Cr3O7(110) surface (space group #139) by ML-RPBE → RPBE ΔE_ads(*H) -0.89 eV
Y4VZn2Ag2Pt27 (space group #107) by ML-r²SCAN → plasma frequency ω_p 3.26 eV
Bi2Te7Cl8 (space group #2) by ML-r2SCAN+rVV10 → shear modulus μ 6.8 GPa
Be2NbN3 (space group #136) by ML-DD-r2SCANH with spin-orbit coupling → predicted band-gap energy 3.22 eV
YbCo(111) surface (space group #221) by ML-PBEsol → WF 3.10 eV
NiCo3O7 (space group #2), neutral O vacancy (V(O)), O-rich regime by ML-r²SCAN → formation energy E_f 1.72 eV
LiPaO3 (space group P4/mbm) by ML-r²SCAN → electron effective mass 10.2 m_e
CaIn2SiN4(102) surface (space group #121) by ML-r²SCAN → ionization potential 4.30 eV